Estimated by a model fitted to DFT

| formula | system | method | long-range migration barrier [eV] |
|---|---|---|---|
| Ge | Ni substituting Ge and migrating via a Ge vacancy [0], diamond-cubic | ML-r2SCAN | 1.09 |